Estimates, from a fitted model

ML-estimated band gap [eV]
Pr5As2S10Cl = 2.2
AsS0.2Se0.8 = 1.7
CdTe0.1Se0.9 (F-43m) = 1.6
SrSi4CdO10 (P4/ncc) = 5.6
Eu0.9Sr0.1Te = 2.0
Hg0.9Sr2.1PBrO4 = 4.1
K3Au2VSe11 (Cc) = 1.2
OsS1.4Se0.6 = 1.7
Y5Ir2O12 (C2/m) = 0.58
Mn3CdW4O16 = 2.8
AlSbCl6 = 3.9
CeSBr = 2.5
SrAl2TeS3 = 3.7
Bi5NbO10 = 2.7
Li5ErGe2W6O18 = 1.6
CuGa5Te8 = 1.1
Sn0.41Te0.15Pb0.85Se0.59 = 0.37
NaPr2CoO6 = 1.2
ordered Ca0.75Ba0.25Se = 3.6
Cd0.1Ca0.9O = 5.7
CuCsS = 2.4
In2Cu3AsSe6 = 1.1
Li3BiS3 = 2.0
Ca3As2 (calcium arsenide) = 1.6